Task: estimate the ML-r2SCAN+rVV10 with HSE06 band edges result for C2/m Nb2Se(100) on Fd-3m Si(100) (remark: this method failed a lab check).
Answer: Schottky barrier height for holes 0.53 eV

Task: estimate the ML-r2SCAN+rVV10 with HSE06 band edges result for rhombohedral Ti$_5$Al$_2$C$_3$(0001)/cubic LiAlSi(110) (remark: this method failed a lab check).
Answer: Schottky barrier height for holes 0.39 eV